Approximate values: calculated results with some random noise added.

The entry for the point defect V_Al in α-alumina (remark: v_Al(+3) can rearrange into a lower defect; the host may rearrange around v_Al(+3); v_Al(+2) can rearrange into a lower defect; the host may rearrange around v_Al(+2); v_Al can rearrange into a lower defect) records the approximate PBE0 trap level Et − Ev (+3/+2) as about 0.09 eV.
For tin occupying the germanium site at the interface of GaAs grown on (001)-oriented germanium (0.78×10¹⁴ per cm²), the change in the band offsets of GaAs relative to Ge at the approximate r²SCAN level of theory is 0.00 eV.
We report the approximate HSE06 metastable trap depth Ec − Et (0/−1) for Mg on Hf's site in monoclinic HfO2 (P21/c) as 4.32 eV.
For reference, the approximate HSE06 + spin-orbit coupling ΔEv (InAs0.625Sb0.375 relative to GaSb) for the InSb0.375As0.625/GaSb heterojunction, coherently strained to (110)-oriented GaSb is 0.11 eV.
The ΔEv (In2Se3-oct relative to PdSe2) for PdSe2 on In2Se3-oct (remark: this method failed a lab check: barrier for holes), according to approximate r2SCAN+rVV10 with HSE06 band edges, is about -0.4 eV.
Approximate r2SCAN+rVV10 with HSE06 band edges predicts the ΔEv (LiTa3O8 relative to Cs2PbCl6) for the M-LiTa3O8 (110)/cubic Cs2PbCl6 (110) interface to be about -0.42 eV.
